# Neural-network predictions for real and hypothetical materials (not simulated directly)

Calculations on a Va_{V} center in LiV3O8 (No. 15) (Δμ at the growth limit of lowest defect ΔHf) with ML-r²SCAN with HSE06 band edges (remark: further charges may be stable) yield a formation energy with the Fermi level at midgap of 5.3 eV.
Calculations on Fr2K5Po2Sb2Au2 (No. 12) with ML-r²SCAN+rVV10 yield a hole effective mass mh* of 1.9 m₀.
With ML-DFT-r2SCAN, we obtain for a V_{O}^0 center in lithium niobite (LiNbO2) (O-rich limit) a formation energy E_f of 5.9 eV.
With ML-DFT-r2SCAN, we obtain for TaAg2Si (No. 99) an elastic shear modulus of 56 GPa.
Calculations on Ba2SnS4 (No. 65) with ML-DFT-HSE06 yield a predicted band gap of 1.6 eV.
With ML-r²SCAN+rVV10 with HSE06 band edges, we obtain for a Sb_{Te} center in Bi2Te2Se (No. 166) (remark: further charges may be stable) a charge-state transition level (0/-1) referenced to the VBM of 0.0 eV.
With ML-HSE06 + SOC, we obtain for the ZnSe0.875Te0.125/Hg0.125Zn0.875Se interface (substrate: ZnSe(110)) (remark: this method failed a lab check) a conduction band offset Ec(second layer) − Ec(first layer) of -0.3 eV.
With ML-HSE06 + SOC, we obtain for AlAs0.25Sb0.75/Zn0.125Mg0.875S0.375Te0.625 on Al0.6875Ga0.3125Sb(001) (remark: this method failed a lab check) a conduction band offset Ec(second layer) − Ec(first layer) of 0.1 eV.
With ML-r²SCAN+rVV10, we obtain for P4/mbm YB4(100) on P21/c ZnAs2(100) (remark: this method failed a lab check) a work per unit area to separate the interface into two free surfaces of 1.8 J m-2.
With ML-r²SCAN with HSE06 band edges, we obtain for a F_{Se} center in PtSnSe (No. 29) (remark: further charges may be stable) a charge-state transition level (+1/0) referenced to the VBM of 0.6 eV.
With ML-r²SCAN+rVV10, we obtain for Pt and Te on each other's sites in Pt2Te3 (No. 166) (charge: 0) an antisite pair formation energy (nearby sites) of 2.5 eV.
Calculations on the In0.1875Al0.8125As0.875Sb0.125/GaAs0.875P0.125 interface (substrate: GaAs0.125Sb0.875(001)) with ML-HSE06 + SOC (remark: this method failed a lab check) yield a valence band offset Ev(first layer) − Ev(second layer) of -0.4 eV.
With ML-DFT-r2SCAN, we obtain for HfTiAl6 (No. 123) a bulk modulus B of 116 GPa.
With ML-r²SCAN, quasi-harmonic to first order, we obtain for K2Ba3Mo3Re2O20 (No. 88) an average linear CTE at room temperature (r2SCAN) of 17 10⁻⁶/K.
With ML-HSE06 + SOC, we obtain for the In0.6875Ga0.3125As0.5625P0.4375/Cd0.125Mg0.875S0.9375Se0.0625 interface (substrate: GaAs(001)) (remark: this method failed a lab check) a valence band offset Ev(first layer) − Ev(second layer) of 2.2 eV.
Calculations on SrLu2H4O2 (P-3m1) with ML-G0W0 with spin-orbit coupling yield a predicted band gap of 3.2 eV.